Estimates, from a fitted model

# ML-estimated band gap [eV]; ML-estimated bulk modulus [gigapascals]; ML-estimated Debye temperature [K]; ML-estimated atomic volume Ω [Å³]
Fe2Se3 is 0.76, 34.4, 214, 18.20
gadolinium vanadium chromium oxide (GdV2CrO8) is 2.34, 96, 424, 13.12
SnBi3.84Sb0.16Te7 is 0.19, 35.9, 152, 33.2
GdPS0.98Se0.02 is 1.18, 92, 343, 20.3
rubidium sodium lanthanum sulfide (Rb0.9Na0.1LaS2) is 3.76, 38.6, 243, 30.1
Yb4SiBa4S12 is 2.23, 56, 243, 25.1
Mg0.99Mn0.01Cu4Si2Se6 is 2.01, 72, 257, 20.9
GaCs4S8 is 2.68, 16.2, 156, 32.5
Y(InS2)3 is 1.27, 69, 276, 22.1
TlCu3Sb2Br3 is 1.53, 26.6, 152, 26.4
KRbSnSe2S is 2.31, 15.6, 154, 33.3
potassium yttrium zinc selenide (KYZnSe3) (Cmcm) is 2.53, 29.9, 210, 27.2
RhCl0.84Br2.16 is 1.55, 24.2, 165, 24.8
La3CsGeSe7 is 2.15, 40.0, 202, 28.9
BaCdGeS4 is 3.31, 35.1, 227, 26.2
nickel iridium sulfide (Ni0.182Ir0.728S2) is 0.56, 129, 335, 16.42